Estimates from a network trained on simulations for materials that may not exist (not first-principles results).

When ScNb2Al (P1) is calculated with ML-r²SCAN, the ε2^inter(2 eV) is 24.